Formula & Symmetry & Method & Remark & Result \\
\hline
triclinic C$_{17}$H$_{12}$Cl$_{2}$N$_{2}$O$_{2}$Pb & P-1, no. 2 & ML-r2SCAN+rVV10 & without LO-TO splitting & ω$_{max}$(Γ) 3326 cm^-1 \\
a-Si$_{0.51}$La$_{0.3}$Nb$_{0.19}$O$_{x}$ & - & ML-r2SCAN+rVV10 & a learned potential made the glass & formation energy per atom -3.20 eV per atom \\
PdSb$_{2}$ in contact with GaN (000-1) & - & ML-r2SCAN with HSE06 band edges & this method failed a lab check & n-type Schottky barrier height 1.73 eV \\
hexagonal Zn$_{3}$Au$_{4}$Zr$_{2}$ & P-6, no. 174 & ML-DFT-r2SCAN & - & predicted electronic band gap 0.00 eV \\